Calculated results with some random noise added

approximate HSE06 gives Al substituting for Hf immediately neighbouring the Sr-on-Hf substitution in polar orthorhombic HfO2 (remark: the host may rearrange around Al_Hf–Sr_Hf(0)) a neutral-state association energy of 1.7 eV.

approximate HSE06 gives the C_N-O_N pair in wurtzite GaN a charge-conserving binding energy for C_N(0) + O_N(+1) → C_N–O_N(+1) of 0.27 eV.

approximate HSE06 predicts that Ge substituting for Zr as a nearest neighbour of the O_i defect in monoclinic ZrO2 has a binding energy (positive if they attract) (Ge_Zr(-2) + O_i(-2) → Ge_Zr–O_i(-4)) of -0.08 eV.

approximate r2SCAN gives Mn_int, q = +2 in β-Ga2O3 (unpaired electrons: 5) a rate-limiting migration barrier (along [0 1 0]) of 0.27 eV.

approximate HSE06 predicts that the first-neighbour pair formed by a vacancy left by a missing Si atom and a single Si vacancy in 4H-SiC (remark: v_Si–v_Si(-1) can rearrange into a lower defect; v_Si–v_Si(-2) can rearrange into a lower defect; the host may rearrange around v_Si–v_Si(-1)) has a -1/-2 charge-state transition energy above the VBM of 1.8 eV.

approximate HSE06 predicts that Ca on Y's site next to a vacancy of Y in cubic Y2O3 (Ia-3) (remark: Ca_Y–v_Y(+2) can rearrange into a lower defect; the host may rearrange around Ca_Y–v_Y(+2); the host may rearrange around Ca_Y–v_Y(+1)) has a E_C − ε(+2/+1) of 5.01 eV.

approximate HSE06 predicts that C on Si's site next to C on Si's site in silicon has a fixed-charge binding energy for C_Si(0) + C_Si(0) → C_Si–C_Si(0) of -1.23 eV.

approximate HSE06 gives a vacant Ti site and the V_O defect side by side in anatase TiO2 (remark: the host may rearrange around v_O–v_Ti(+1)) a CBM-referenced depth of ε(+1/-2) of 2.23 eV.

approximate HSE06 predicts that a Ca_Al substitution next to lithium substituting for aluminum in wurtzite AlN (P63mc) has a -2/-3 ionization level above the VBM of 2.39 eV.

approximate HSE06 gives a complex of W at a site normally held by Hf and a single Hf vacancy at nearest-neighbour separation in HfZrO4 (Pc) (an ordered alloy) (remark: W_Hf–v_Hf can rearrange into a lower defect; v_Hf can rearrange into a lower defect; a level of W_Hf–v_Hf may be missing) a binding energy (attraction positive) for W_Hf(+2) + v_Hf(-4) → W_Hf–v_Hf(-2) of 1.82 eV.

approximate HSE06 predicts that a complex of P on the Si site and an extra, interstitial H atom in β-Si3N4 has a binding energy in the neutral charge state of 3.63 eV.

approximate HSE06 predicts that substitutional S on the N site and C on the B sublattice on neighbouring sites in c-BN (remark: C_B–S_N(0) can rearrange into a lower defect; C_B–S_N(-2) can rearrange into a lower defect; C_B–S_N(-2) has rearranged away from the named sites; C_B–S_N can rearrange into a lower defect) has a thermodynamic charge transition level (0/-2) from the valence band of 5.82 eV.

approximate HSE06 predicts that the first-neighbour pair formed by one Ti atom in place of a host Hf atom and Al at a site normally held by Si in hafnon, HfSiO4 has a binding energy of the complex formed via Al_Si(-1) + Ti_Hf(-2) → Al_Si–Ti_Hf(-3) of -0.95 eV.